Machine-learning estimates, not calculations

According to surrogate r2SCAN+rVV10, P6_3/mmc Ru(10-10) on top of I4_1md TaAs(101) has a W_sep of 4.31 J/m2.
According to surrogate r2SCAN+rVV10, P-3m1 Cs2PtC2(10-10) on top of P6_3mc ZnO(11-20) has a W_sep of 0.58 J/m2.
According to surrogate r2SCAN+rVV10, Pm-3m VTc(111) on Pm-3m PaIr3(111) has a W_sep of 4.53 J/m2.
At the surrogate r2SCAN+rVV10 level, Fm-3m Ir2P(110) on top of P-3m1 NiTe2(0001) shows a W_sep of 1.7 J/m2.
According to surrogate r2SCAN+rVV10, Si-terminated X1 oxyorthosilicate-type La2SiO5(010) covered by TiN(001) (remark: this method failed a lab check: a work of adhesion's change between two substrates) has a W_sep of 1.09 J/m2.
At the surrogate r2SCAN+rVV10 level, Pnma PdSi(011) on Pm-3m VTc(111) shows a W_sep of 4.42 J/m2.
At the surrogate r2SCAN+rVV10 level, Im-3m Na(110) on Im-3m K(100) shows a W_sep of 0.27 J/m2.
At the surrogate r2SCAN+rVV10 level, P63/mmc Ti(0001) on C2/m CuAl(001) shows a W_sep of 3.78 J/m2.
According to surrogate r2SCAN+rVV10, Fm-3m HgF2(111) on top of P6_3mc InN(0001)A has a W_sep of 2.72 J/m2.
According to surrogate r2SCAN+rVV10, I4/mcm Hf2Si(211) on top of R-3m Ti5Al2C3(0001) has a W_sep of 4 J/m2.
At the surrogate r2SCAN+rVV10 level, Im-3m Li(111) on top of P-3m1 TiTe2(0001) shows a W_sep of 1.48 J/m2.
At the surrogate r2SCAN+rVV10 level, P63/mmc Nb2AlC(0001) on P-4m2 AlInP2(112) [zincblende (110)] (remark: this method failed a lab check: work of separation) shows a W_sep of 3.12 J/m2.
According to surrogate r2SCAN+rVV10, Pm-3m YB6(111) on top of Fm-3m Co2MnSn(100) has a W_sep of 3.32 J/m2.
According to surrogate r2SCAN+rVV10, I4/mcm Hf2Si(001) on P4/nmm BaHBr(001) (remark: this method failed a lab check: work of separation) has a W_sep of 0.66 J/m2.
At the surrogate r2SCAN+rVV10 level, P63/mmc MnSb(10-10) on I4mm BaSrTi2O6(100) [perovskite (110)] (remark: this method failed a lab check: work of separation) shows a W_sep of 1 J/m2.
At the surrogate r2SCAN+rVV10 level, aluminium diboride-type MgB2(10−11) covered by Ni(111) (remark: this method has passed no lab check, and failed one on pairs that react) shows a W_sep of 4.08 J/m2.
According to surrogate r2SCAN+rVV10, P6_3/mmc Ru(0001) on top of P6_3/mmc Nb2GaC(10-10) has a W_sep of 2.91 J/m2.
According to surrogate r2SCAN+rVV10, P4_2/mnm IrO2(110) on top of P-62m TaN(11-20) has a W_sep of 1.9 J/m2.
At the surrogate r2SCAN+rVV10 level, P6_3/mmc Zr(10-10) on top of Cmce Ga(111) shows a W_sep of 3.34 J/m2.
At the surrogate r2SCAN+rVV10 level, P3_121 GeO2(10-10) on top of Fm-3m YN(100) shows a W_sep of 2 J/m2.
According to surrogate r2SCAN+rVV10, F-43m AlSb(110) on top of Pm-3m KMnF3(100) has a W_sep of 0.92 J/m2.
At the surrogate r2SCAN+rVV10 level, R-3c LaCuO3(01-12) on top of Cmc2_1 K2Se3(010) (remark: this method failed a lab check: work of separation) shows a W_sep of 1.08 J/m2.
At the surrogate r2SCAN+rVV10 level, Im-3m W(111) on top of Fm-3m KF(100) (remark: this method failed a lab check: work of separation) shows a W_sep of 0.7 J/m2.
According to surrogate r2SCAN+rVV10, Fm-3m Pb(100) on top of P-43m Cu3TaSe4(100) (remark: this method failed a lab check: work of separation) has a W_sep of 0.74 J/m2.